Machine-learning estimates, not calculations

crystal; space group; system; method; remark; result
wurtzite ZnO; -; interstitial titanium (Ti_{i}) diffusion, q=+3; estimated r²SCAN; -; migration barrier 1.15 eV
corundum Al2O3; -; interstitial tantalum (Ta_{i}) diffusion, q=+3; ML-estimated HSE; -; migration barrier 3.44 eV
HfO2; Pca2_1; Al_{Hf}–Cr_{i} center; ML-HSE; -; association energy for EF = Ev + Eg/2 (positive means attraction) 1.3 eV
4H-SiC; -; Be_{Si}–Sb_{C} center; ML-HSE; -; association energy for (Be_{Si}–Sb_{C})^+2 from Be_{Si}^0 + Sb_{C}^+2 (positive means attraction) 3 eV
diamond cubic Si; Fd-3m; H_{i}–Na_{i} center; ML-estimated HSE; shallow levels aren't counted; (+2/0) defect level above the top of the valence band 0.14 eV
HfZrO4; Pc; Ca on Hf's site next to Ga on Hf's site, an ordered alloy; ML-HSE; -; association energy for neutral defects (positive means attraction) 0.98 eV
alpha-GaN; -; Cu_{Ga}–Be_{i} center; estimated HSE; shallow levels aren't counted; (+1/0) defect level above the top of the valence band 0.57 eV
monoclinic ZrO2; P2_1/c; N_{O}–K_{i} center; surrogate HSE; shallow levels aren't counted; (+3/0) defect level above the top of the valence band 1.62 eV
α-quartz SiO2; P3_221; Al_{Si}–Se_{O} center; ML-HSE; -; association energy for (Al_{Si}–Se_{O})^+1 from Al_{Si}^0 + Se_{O}^+1 (positive means attraction) 2.56 eV
zinc-blende ZnS; F-43m; Ag on Zn's site next to F on S's site; estimated HSE; shallow levels aren't counted; (0/-2) defect level above the top of the valence band 3.13 eV
zinc-blende InP; -; H_{i}–Mn_{i} center; estimated HSE; -; association energy for EF = Ev + Eg/2 (positive means attraction) 0.4 eV
rutile GeO2; P4_2/mnm; Mg_{Ge}–Ti_{Ge} center; surrogate HSE; shallow levels aren't counted; acceptor ionization energy (0/-1) 0.88 eV